{"compound": "Nd2MnPtO7", "space_group": "Imma", "method": "ML-r²SCAN+U", "remark": "without LO-TO splitting", "highest Γ-point phonon frequency [cm^-1]": 673}
{"compound": "Mo2Ru", "space_group": "P-31m", "method": "ML-DFT-r2SCAN", "average linear thermal expansion coefficient at 300 K [10⁻⁶/K]": 7}